# Surrogate-model predictions for known or invented materials (not calculations)

Task: estimate the ML-r²SCAN+D3 result for amorphous As15Ge10Se75 (remark: a learned potential made the glass).
Answer: E_form -0.04 eV/atom

Q: What does ML-r2SCAN give for amorphous Sb53Mg47 oxide (remark: a learned potential made the glass)?
A: The E_form is -2.27 eV/atom.

Q: What does ML-r2SCAN give for amorphous Al57As43 oxynitride with 40% N (remark: a learned potential made the glass)?
A: The E_form is -1.91 eV/atom.

Q: What does ML-r²SCAN+D3 give for amorphous GaGeTeS (atomic ratio Ga:Ge:Te:S = 17:9:45:29) (remark: a learned potential made the glass)?
A: The E_form is -0.25 eV/atom.

Q: What does ML-r2SCAN give for SiO2-Al2O3-La2O3 glass (19.3 mol% Al2O3 and 18.6 mol% La2O3, balance SiO2) (remark: a learned potential made the glass)?
A: The E_form is -3.22 eV/atom.

Task: estimate the ML-r²SCAN+D3 result for amorphous GeSiTeSe (atomic ratio Ge:Si:Te:Se = 21:11:34:34) (remark: a learned potential made the glass).
Answer: E_form -0.11 eV/atom

Q: What does ML-r²SCAN+D3 give for amorphous GeS (atomic ratio Ge:S = 67:33) (remark: a learned potential made the glass)?
A: The E_form is -0.06 eV/atom.

Q: What does ML-r2SCAN give for amorphous Si23.3Al9.7Sr2.9O64.1 (remark: a learned potential made the glass)?
A: The E_form is -3.01 eV/atom.

Task: estimate the ML-r2SCAN result for amorphous Al57Si37Ti6 oxide (remark: a learned potential made the glass).
Answer: E_form -3.04 eV/atom

Task: estimate the ML-r2SCAN result for amorphous Al24.7La8.2Si3.9Sc2.4O60.8 (remark: a learned potential made the glass).
Answer: E_form -3.30 eV/atom

Q: What does ML-r2SCAN give for amorphous Si17.1Ta12.1Y2.5O68.3 (remark: a learned potential made the glass)?
A: The E_form is -3.00 eV/atom.

Task: estimate the ML-r2SCAN result for amorphous Sc63Ga37 oxynitride with 30% N (remark: a learned potential made the glass).
Answer: E_form -2.43 eV/atom

Task: estimate the ML-r2SCAN result for amorphous Te50Y50 oxide (remark: a learned potential made the glass).
Answer: E_form -2.43 eV/atom

Task: estimate the ML-r²SCAN+D3 result for amorphous GaGeSbS (atomic ratio Ga:Ge:Sb:S = 15:3:8:74) (remark: a learned potential made the glass).
Answer: E_form -0.24 eV/atom

Q: What does ML-r²SCAN+D3 give for amorphous GeTe (atomic ratio Ge:Te = 42:58) (remark: a learned potential made the glass)?
A: The E_form is 0.05 eV/atom.

Task: estimate the ML-r²SCAN+D3 result for amorphous Ga54Ge9Se37 (remark: a learned potential made the glass).
Answer: E_form -0.43 eV/atom